Q: What does ML-r2SCAN+rVV10 with HSE06 band edges give for gallium arsenide (110) (F-43m) grown on Y2MoO6 (100) (C2/c)?
A: The valence offset (film less substrate) is 2.4 eV.

Task: estimate the ML-DFT-r2SCAN result for BaSrZnH4F2 in I4mm, No. 107.
Answer: formation energy -1.6 eV/atom

Task: estimate the ML-r2SCAN with HSE06 band edges result for substitutional Mg on the Gd site in gadolinium orthotantalate in C2/c, No. 15 (Δμ at the growth limit of lowest defect ΔHf) (remark: further charges may be stable).
Answer: formation energy with Fermi level in mid gap 0.6 eV

Q: What does ML-r2SCANh give for Sr24B7N23 in P4mm?
A: The electronic permittivity is 4.4.

Q: What does ML-DFT-r2SCAN give for Sr3Ca3Se2S4 in Pca2_1, No. 29?
A: The static dielectric constant is 11.

Q: What does ML-r2SCAN+rVV10 give for Y2CuGaSe4 in Cmcm?
A: The formation energy is -1.4 eV/atom.

Q: What does ML-DFT-r2SCAN give for MgCu2Ge in Cmcm, No. 63?
A: The mean linear thermal expansion at 300 K is 19 ppm/K.

Q: What does ML-DFT-r2SCAN give for amorphous Co66Si24B10 (remark: a learned potential made the glass)?
A: The density is 7.5 g/cm³.

Task: estimate the ML-DFT-r2SCAN result for Re3Ti on amorphous Al2O3 with 7 O/nm² between them (remark: a learned potential made the glass).
Answer: unrelaxed work of separation 2.4 J/m²

Task: estimate the ML-DFT-HSE06 result for BaAc2Ce2O7 in I4/mmm, No. 139.
Answer: predicted band gap 1.5 eV

Q: What does ML-DFT-HSE06 give for substitutional S on the Cl site in KZn2(BO3)Cl2 in R32, No. 155 (remark: further charges may be stable)?
A: The transition level above valence band (+1/0) is 0.7 eV.

Task: estimate the ML-r2SCAN+U result for Sr2TeWO6 in P1, No. 1.
Answer: formation energy -2.4 eV/atom

Task: estimate the ML-DFT-r2SCAN result for copper containing dissolved cadmium at 900 kelvin.
Answer: free energy of segregation to grain boundaries -0.5 eV

Q: What does ML-r2SCAN+rVV10 give for CaZnF4 (101) (I4_1/a) with a BaZrN2 (001) (P4/nmm) overlayer, coincidence cell 2 (remark: this method failed a lab check)?
A: The work of separation is 1.5 J/m².

Q: What does ML-DFT-HSE06 give for Cu2CdSnTeS3 in C2, No. 5?
A: The predicted band gap is 1.0 eV.

Task: estimate the ML-r2SCAN+rVV10 result for (TiO2)0.547(ZrO2)0.263(GeO2)0.137(Al2O3)0.053 glass (remark: a learned potential made the glass).
Answer: density 4.3 g/cm³

Q: What does ML-r2SCAN+rVV10 give for the (011) surface of NaGeNbO5 in P21/c?
A: The ionization potential is 6.4 eV.

Q: What does ML-DFT-HSE06 give for Na2O(SO4) in Pnnm?
A: The predicted band gap is 4.9 eV.

Task: estimate the ML-r2SCAN+U result for the (010) surface of Am2Ga4O9 in P2/c.
Answer: surface energy 1.2 J/m2

Task: estimate the ML-r2SCAN+rVV10 with HSE06 band edges result for monolayer ZrSe2 on IrTe2 (remark: this method failed a lab check).
Answer: electron barrier 0.3 eV

Task: estimate the ML-r2SCAN+rVV10 result for Si3P9C88 glass (3.046 g/cc) (remark: a learned potential made the glass).
Answer: Young's modulus 555 GPa

Task: estimate the ML-DFT-r2SCAN result for amorphous Al78Zr14Si8 oxide (remark: a learned potential made the glass).
Answer: static dielectric constant 10

Task: estimate the ML-r2SCAN, quasi-harmonic to first order result for Ba2RhAg in P2_1/m, No. 11.
Answer: mean linear thermal expansion at 300 K by r2SCAN 16 10⁻⁶/K

Q: What does ML-DFT-r2SCAN give for CoAuBr3F3 in P-1, No. 2?
A: The hole mass is 2.0 m_e.